Estimates for ideal, clean interfaces

surrogate r2SCAN+rVV10 gives TiGa3 (001) grown on CuSe2 (010) a work of separation of 2.3 J/m². surrogate r2SCAN+rVV10 gives TiTc (100) grown on SrMg2N2 (0001) (remark: this method failed a lab check: work of separation) a work of separation of 2.16 J/m². surrogate r2SCAN+rVV10 predicts that ZrSi2 (010) grown on Nb3Sn (100) has a work of separation of 4.5 J/m². surrogate r2SCAN+rVV10 predicts that MnGa (001) grown on MgTi2O5 (001) (remark: this method failed a lab check: work of separation) has a work of separation of 1.73 J/m². surrogate r2SCAN+rVV10 gives P-31m SrSb2O6(11-20) on Fm-3m HfO2(111) a work of separation of 1.91 J/m². surrogate r2SCAN+rVV10 gives the Ag (001)/corundum-structured Ga2O3 (11−20) interface (remark: this method failed a lab check: a work of adhesion's change between two substrates) a work of separation of 1.09 J/m². surrogate r2SCAN+rVV10 gives SrSe (100) grown on AlSb (110) a work of separation of 0.34 J/m². surrogate r2SCAN+rVV10 gives I4/mmm WSi2(001) on Cmce P(010) (remark: this method failed a lab check: work of separation) a work of separation of 0.96 J/m².